These calculated values have been blurred a little, so none is exact.

The approximate r2SCAN+rVV10 with HSE06 band edges number for the valence band step from RbCaF3 to Ag2BaGeS4 of cubic RbCaF3(100) with a tetragonal Ag2BaGeS4(001) overlayer is 5.4 eV.
Note that the approximate r2SCAN+rVV10 with HSE06 band edges valence band step from LiH to BaTiO3 for rock-salt LiH(100) with an orthorhombic BaTiO3(100) overlayer is about -3.01 eV.
Density functional theory with approximate r2SCAN+rVV10 with HSE06 band edges puts the valence band step from InGaP2 to SrMoO4 for tetragonal InGaP2(001) [zincblende (100)] with a tetragonal SrMoO4(001) overlayer at about -4.24 eV.
Approximate r2SCAN+rVV10 with HSE06 band edges puts the valence band step from SrCN2 to CaMg2N2 for rhombohedral SrCN2(11-20) with a trigonal CaMg2N2(10-11) overlayer at about 1.28 eV.
The table lists the approximate r2SCAN+rVV10 with HSE06 band edges valence band step from RbI to CdSnP2 for cubic RbI(100) with a tetragonal CdSnP2(100) overlayer as 1.33 eV.
The valence band step from ZnGeN2 to CsN3 that approximate r2SCAN+rVV10 with HSE06 band edges assigns to I4/mcm CsN3(101) on Pna21 ZnGeN2(100) is -0.62 eV.
Within approximate r2SCAN+rVV10 with HSE06 band edges, the valence band step from InSe to SrZn2As2 for InSe(0001) [P6_3/mmc] with a trigonal SrZn2As2(0001) overlayer comes to 1.81 eV.
